Estimates from a network trained on simulations for materials that may not exist:

Formula, Space group, Theory, Result
Pr2MgNi3Ge4, P-4m2, ML-r2SCAN, ω_p 4.28 eV
ZnGaAl, #62, ML-r2SCAN, ω_p 8.41 eV
Nb3Ru3C, #227, ML-r2SCAN, ω_p 2.22 eV
Nb3C, #123, "ML-r2SCAN, from the Fermi surface", directionally averaged Drude plasma energy 5.18 eV
MgTi2ZnFeIr9, P4/mmm, ML-r2SCAN, ω_p 3.79 eV
Ca2RhSn8, #12, ML-r2SCAN, ω_p 3.77 eV
ErPdAl, #189, ML-r2SCAN, ω_p 4.16 eV
Hf4In3, P6/mmm, ML-r2SCAN, ω_p 3.77 eV
BaPd3Sn, #74, ML-r2SCAN+rVV10, ω_p 3.20 eV
Hf5Fe4Ru, P4/mmm, ML-r2SCAN, ω_p 3.17 eV
ThRb3La8, #70, ML-r2SCAN, ω_p 1.77 eV
Pr4ZnCu4Ge3, #164, ML-r2SCAN, ω_p 2.63 eV
Y2Ru5B4, #69, ML-r2SCAN, ω_p 3.18 eV
La3ScRu2C2N4, #132, ML-r2SCAN, ω_p 3.17 eV
Sc3Pd2Sn4, #12, ML-r2SCAN, ω_p 2.92 eV
Er3Ag4Sn4, #71, ML-r2SCAN, ω_p 3.03 eV
Li2Ag3, I4/mmm, ML-r2SCAN, ω_p 7.37 eV
SrY6Sn3N2, #65, ML-r2SCAN, ω_p 1.98 eV
Sc12Cr10Ni39B4C12, Pmmm, ML-r2SCAN, ω_p 1.52 eV
N2InAg, #11, ML-r2SCAN, ω_p 2.29 eV
Sc3BSe, I-4m2, ML-r2SCAN, ω_p 2.25 eV
PdInGe3, #12, ML-r2SCAN+rVV10, ω_p 4.30 eV
Ag5Ga2Al2, #12, ML-r2SCAN, intraband plasma energy at the r2SCAN level 6.25 eV
Ni2RhSb6, #162, ML-r2SCAN, ω_p 3.39 eV